All results below come from a machine-learned surrogate that estimates what the named method would give; none is a calculation or measurement. Some random noise has been added.

For Al substituting for Si at the interface between Sr (fcc) and Si(110) (remark: an idealized interface), the segregation energy expected from ML-r2SCAN is -1.4 eV.
In the case of one C atom in an interstitial position at an interface site in the Zr2Si/SiGe(001) stack (remark: an idealized interface), the bulk-to-interface segregation energy from ML-r2SCAN is about -3.2 eV.
With the ML-r2SCAN functional, the bulk-to-interface segregation energy for a single Ag interstitial at the Ge(111) face beneath a layer of C49-TiSi2 (remark: an idealized interface) works out to -1.5 eV.
The ML-r2SCAN number for the dopant segregation energy of an extra Na atom between lattice sites at the interface of Si3Ge(001) with an overlayer of amorphous Ga2O3 (remark: an idealized interface; a learned potential made the glass) is about -3.68 eV.
The ML-r2SCAN prediction for the bulk-to-interface transfer energy (dopant energy at the best interface site minus that in the semiconductor) of one Mn atom in an interstitial position where LaIr2 meets Si(110) (remark: an idealized interface) is -2.39 eV.
Using ML-r2SCAN, we find that the segregation energy (energy change on moving the dopant from inside the semiconductor to its most stable interface site) for an interface between Hf2Ga3 and Si(110) containing P at a site normally held by Si (remark: an idealized interface) is -1.5 eV.
